ML-r2SCAN+U+rVV10 predicts that trigonal Cs₂Ge₆Mo₂WCl₆ [P3̄1c] has a hole eff. mass of 1.34 m0.
ML-r2SCAN predicts that MgMnGeBi2Te7 [C2] has a hole eff. mass of 0.77 m0.